Predictions of a model fitted to DFT.

* Ta7HfO in I-4m2, (112) surface: ML-r2SCAN surface energy per unit area 2.48 J/m2
* NH4BePO4 (beryllium ammonium phosphate) in No. 33, (100) face: ML-r2SCAN surface energy per unit area 0.56 J/m2
* Cu(NO3)2 (copper dinitrate) in No. 148, (11-20) face: ML-r²SCAN+U+rVV10 surface energy per unit area 0.23 J/m2
* Hg27TeSe26 (331) in No. 216: ML-r2SCAN surface energy per unit area 0.23 J/m2
* Pt4Ag in R-3m, (01-15) surface: ML-r2SCAN surface energy per unit area 1.56 J/m2
* Ga3AlO2 (20-1) in No. 12: ML-r²SCAN+rVV10 surface energy per unit area 0.72 J/m2
* La8Rh2IrPt (010) in No. 10: ML-r2SCAN surface energy per unit area 0.75 J/m2
* Y4InCBi (010) in No. 63: ML-r2SCAN surface energy per unit area 0.74 J/m2
* ScBeCoC2 (101) in No. 6: ML-r2SCAN surface energy per unit area 1.75 J/m2
* Be4ThN4 (010) in No. 65: ML-r2SCAN surface energy per unit area 1.26 J/m2
* YScNiCu (110) in No. 216: ML-r2SCAN surface energy per unit area 1.19 J/m2
* Y2Hf4Ga3Sb3 (110) in No. 63: ML-r2SCAN surface energy per unit area 1.29 J/m2
* LaY2Sn2S in Pmmn, (001) surface: ML-r2SCAN surface energy per unit area 0.54 J/m2
* Ca2SrPt (010) in No. 62: ML-r2SCAN surface energy per unit area 0.53 J/m2
* La2Au4SnGe3 (111) in No. 38: ML-r2SCAN surface energy per unit area 0.82 J/m2
* Ir6BeGa4Cu (120) in No. 4: ML-r2SCAN surface energy per unit area 2.00 J/m2
* Bi2O2(C4O4) in No. 12, (010) face: ML-r2SCAN surface energy per unit area 0.23 J/m2
* SnOF2 in Pca21, (010) surface: ML-r²SCAN+rVV10 surface energy per unit area 0.52 J/m2
* NaMg2VF8 (110) in No. 65: ML-r2SCAN surface energy per unit area 0.62 J/m2
* BiInS (100) in No. 62: ML-r²SCAN+rVV10 surface energy per unit area 0.46 J/m2
* LiNiS (110) in No. 216: ML-r2SCAN surface energy per unit area 0.61 J/m2
* Sr2La2Ni3Se8 in P21/m, (101) surface: ML-r2SCAN surface energy per unit area 0.52 J/m2
* YMgAg (21-31) in No. 189: ML-r2SCAN surface energy per unit area 1.10 J/m2
* GaMo3 in P2/m, (10-2) surface: ML-r2SCAN surface energy per unit area 2.63 J/m2